Q: What does ML-r²SCAN+rVV10 with HSE06 band edges give for Im-3m V(110) on Fm-3m Na2S(111) (remark: this method failed a lab check)?
A: The n-type Schottky barrier height is 0.2 eV.

Q: What does ML-HSE06 hybrid DFT give for Mg2ScAgSe2S2 (space group No. 139)?
A: The predicted band-gap energy is 1.1 eV.